CaLu2Si4S12 (No. 5) was studied in ML-r2SCAN+U and HSE06, where its static dielectric constant equals 9.
Within ML-GW (G0W0@r2SCAN), Ba3Ga3TaSi2O14 (P321) is found to have an estimated band gap of 6.6 eV.
La2BeSi2 (P-1) was studied in ML-r2SCAN, where its formation energy equals -0.6 eV/atom.
A N(O) center in KOH (caustic potash) (No. 62) was studied in ML-r2SCAN with HSE06 band edges (remark: further charges may be stable), where its transition level above valence band (0/-1) equals 3.7 eV.
amorphous Si17Te59Sn24 was studied in ML-r2SCAN+rVV10 (remark: a learned potential made the glass), where its density equals 5.2 g/cm³.
La2MoAg3 (No. 123) was studied in ML-r2SCAN, where its plasma frequency equals 4.0 eV.
Within ML-r2SCAN with HSE06's shift, amorphous Hf25.7Si10Al2.7O33.9N27.7 (remark: a learned potential made the glass; this method failed a lab check) is found to have an estimated Tauc gap of 3.7 eV.
Within ML-HSE06, Pt4TiSb (No. 123) is found to have an estimated band gap of 0.0 eV.
Mg5AlZn4Pd2 (Fm-3m) was studied in ML-r2SCAN, from the Fermi surface, where its mean plasma frequency equals 4.6 eV.
Within ML-r2SCAN, PtGe on GaP(001) is found to have an interface energy of 0.8 J/m².
the amorphous Ti0.8Ta0.2O2.1/ML MoSe2 interface was studied in ML-r2SCAN with hybrid band edges (remark: a learned potential made the glass; this method failed a lab check), where its electron barrier equals 0.1 eV.
Within ML-RPBE, the (01-12) surface of Fe3Ni3In2N2 (R-3m) is found to have an adsorption energy of C by RPBE of 2.4 eV.